Surrogate-model predictions for materials that may not exist:

- Y2Ru2Ag (space group No. 15): ML-r2SCAN bulk modulus 106 GPa
- In5Sn15As16P4 (space group No. 44): ML-r2SCAN bulk modulus 51.8 GPa
- Ba2La2Cu2Si2O11 (space group No. 123): ML-HSE06 electronic permittivity 3.88
- Ca5U5Al4Sn6Sb6 (space group Pbam), (010) surface: ML-r2SCAN+rVV10 surface energy 0.94 J/m²
- Li3CuAg4Ir8F32 (space group No. 1): ML-HSE06 estimated band gap 1.44 eV
- zircon dysprosium vanadate, Cl_O defect: ML-r2SCAN with HSE06 band edges (remark: further charges may be stable; 4f levels left out) transition level above valence band (+1/0) 3.17 eV
- Ta6Fe2Co9Si8H3 (space group R-3m), (10-11) surface: ML-r2SCAN work function 4.54 eV
- BaO (space group Fm-3m), at 300 K: ML-r2SCAN+rVV10 isotopically pure lattice thermal conductivity 4.6 W/(m K)
- BaLa2O4 (space group No. 62): ML-r2SCAN static permittivity 29.3
- HfO2 (hafnium oxide) (space group No. 29), Fe_Hf defect: ML-PBE0 (remark: further charges may be stable) transition level above valence band (0/-1) 0.99 eV
- PdHf2O5 (space group No. 15): ML-r2SCAN+rVV10 estimated band gap 1.38 eV
- CuNi8Sb (space group P-1), (10-1) surface: ML-r2SCAN+rVV10 work function 4.61 eV
- KIn2SiAs (space group Pnma): ML-r2SCAN+rVV10 mean lattice thermal conductivity with one isotope of each element at 300 K by the Boltzmann equation in r2SCAN 3.00 W/(m K)
- BaGa(3 1 0) slab (space group No. 221): ML-r2SCAN surface energy 0.54 J/m²
- BaGa2Te2S2(0 1 1) slab (space group No. 66): ML-r2SCAN+rVV10 ionization potential 5.92 eV
- La2Mg20Zn9Pd7 (space group No. 1): ML-r2SCAN energy of formation -0.38 eV per atom
- stack of two TiSnTe monolayers: ML-r2SCAN+rVV10 (remark: this method failed a lab check) work of separation 0.442 J/m²
- Sc3Ta4Ti2TlCo12 (space group F-43m), (110) surface: ML-r2SCAN adsorption energy of OOH by r2SCAN 1.48 eV
- Cr3Fe3SiSn (space group No. 1): ML-r2SCAN (remark: without LO-TO splitting) top optical phonon 337 cm⁻¹
- glassy B0.78Zn0.22OxNy (N/(N+O) = 0.45): ML-r2SCAN (remark: a learned potential made the glass) static dielectric constant 6.30
- MgZnSe2 (space group No. 156): ML-HSE06 electronic permittivity 5.10
- NbFeRuGe (space group No. 129): ML-r2SCAN energy of formation -0.24 eV per atom
- bilayer NbAgP2S6: ML-r2SCAN+rVV10 (remark: this method failed a lab check) work of separation 0.254 J/m²
- film of Pd5B2 on β-Ga2O3 (-201): ML-r2SCAN with HSE06 band edges (remark: this method failed a lab check) electron barrier 0.32 eV